Provenance: each value below was estimated by a machine-learned model emulating the named method, and none was calculated or measured. Some random noise has been added.

With ML-DFT (r2SCAN), the interfacial segregation energy for the Nb₃Au₂/SiGe(110) interface with Be on a host lattice site (remark: an idealized interface) is -1.3 eV.
Modelling a Bi–Na defect pair (Bi_{Te}–Na_{Zn}) in ZnTe (zinc telluride) (F-43m) with ML-hybrid DFT (HSE06), one finds that the association energy (isolated defects minus complex) for neutral defects is 0.02 eV.
Note that the ML-hybrid DFT (HSE06) complex binding energy for neutral pair from neutral constituents (isolated defects minus complex) for the (W_Si + Y_Si) complex in zinc-blende CSi is 1.39 eV.
Next is the Rh(001)/IrO₂(100) interface after the addition of 8.3e14 H atoms per square centimetre (remark: not checked against measurements), where ML-DFT (r2SCAN) puts the film-substrate work of separation (including relaxation, with the impurity remaining on the surface where it is more stable) at 2.0 J/m2.
The ML-r²SCAN+rVV10 result for the relaxed work of adhesion of the Sn(100)-on-Nb₂O₅(111) interface carrying 9.9e14 Cr atoms per square centimetre (remark: this method failed a lab check: a work of adhesion's change between two substrates) is 1.2 J/m2.
